Compound	Method	Remark	Formation energy [eV/atom]
amorphous Fe89Si11 oxide	ML-r²SCAN+rVV10	a learned potential made the glass	-2.17
Ir–Co–P glass (72 at.% Ir, 12 at.% Co and 16 at.% P)	ML-r2SCAN	a learned potential made the glass	-0.02
Ta–Ni–Fe glass (38 at.% Ta, 32 at.% Ni and 30 at.% Fe)	ML-r2SCAN	a learned potential made the glass	0.03
amorphous Ag75Al25 oxide	ML-r²SCAN+rVV10	a learned potential made the glass	-1.38